These calculated values have been blurred a little, so none is exact

approximate HSE06 predicts that interstitially diffusing Fe carrying total charge +1 in bixbyite Sc2O3 (unpaired electrons: 3) has an energy barrier for diffusion (excluding formation) (in all three dimensions) of 1.02 eV.
approximate HSE06 predicts that a complex of a F interstitial and interstitial H in InGaZnO4 in P2/m (an ordered alloy) has a position of the +1/0 level above the VBM of 0.06 eV.
approximate HSE06 predicts that C on Ge's site next to a vacancy of Ge in germanium has a ε(-1/-2) above the valence band maximum of 0.5 eV.
approximate r2SCAN gives F(O) diffusing via V(O) in the +3 charge state in anatase TiO2 (remark: The guest and the vacancy have formal charges of one sign, so they may repel, and be kept together only by the definition; The lowest form's or the saddle's largest moves, in the smaller cell and then in HSE06, add up to over 0.8 Å, so HSE06's value is less sure) a migration barrier (in all three dimensions) of 1.25 eV.
approximate HSE06 gives Sn on Ga's site next to a vacancy of Ga in wurtzite GaN a transition level above valence band (0/-1) of 1.36 eV.
approximate HSE06 gives the In_Hf-Sr_Hf complex in monoclinic HfO2 (remark: the host may rearrange around In_Hf–Sr_Hf(0); the host may rearrange around Sr_Hf(0)) a binding energy with pair and constituents neutral of 0.74 eV.
approximate r2SCAN predicts that migration of interstitial Ge in SnO2 in P42/mnm (rutile, charge +4) has a long-range migration barrier (along [0 0 1]) of 0.79 eV.
approximate HSE06 predicts that an extra H atom between lattice sites with Si at a site normally held by C as its nearest neighbour in diamond (C) (remark: Si_C–H_i(0) is lower with its parts further apart) has a 0/-1 charge-state transition energy above the VBM of 4.13 eV.
approximate HSE06 gives mobile interstitial Li in the +1 charge state in 4H-SiC a migration barrier (within the (0 0 1) plane) of 2.03 eV.
approximate r2SCAN predicts that Zr(Ag) diffusing via V(Ag) in Ag in Fm-3m (fcc) has a migration energy (in all three dimensions) of 0.17 eV.
approximate HSE06 predicts that W atom at an interstitial site carrying total charge +2 in AlN in P63mc (wurtzite, unpaired electrons: 2) has a long-range migration barrier (within the (0 0 1) plane) of 1.97 eV.
approximate HSE06 gives the In_Si-C_i complex in diamond cubic Si in Fd-3m a binding energy at E_F = the valence band's top of 0.95 eV.